ML-r2SCAN meta-GGA predicts that nickel containing dissolved tantalum at 500 kelvin has a Gibbs energy of GB segregation of -0.52 eV. ML-r2SCAN meta-GGA predicts that a (11-2) slab of C₁₃H₂₀O₅ (space group P2₁, No. 4) has a surface energy γ of 0.08 J/m2. ML-r2SCAN+rVV10 with HSE06 band edges gives Pb(001) on CaWO4(112) (scheelite structure) an n-SBH of 1.10 eV. ML-r2SCAN meta-GGA predicts that a (11-20) slab of ZrBeO₃ (space group R3m, No. 160) has a surface energy γ of 1.12 J/m2. an ML model of the study of adsorption in HSE06+D4 (starting from r2SCAN+rVV10's structures) gives a (110) slab of GdCo₄Mg₆ (space group I-42m, No. 121) a HSE06-D4 adsorption energy of CO of -2.07 eV. ML-r2SCAN meta-GGA gives CaMnRe3As8 (space group I4/m) a compression modulus of 88 GPa. ML-r2SCAN+D3 predicts that amorphous Se-Te-Si (38 at.% Te and 18 at.% Si, balance Se) (remark: a learned potential made the glass) has a formation energy per atom (ΔEf) of -0.13 eV per atom. ML-r2SCAN meta-GGA predicts that Ti₂CrIrSb₂ (space group R3m, No. 160) has a plasma frequency of 1.70 eV.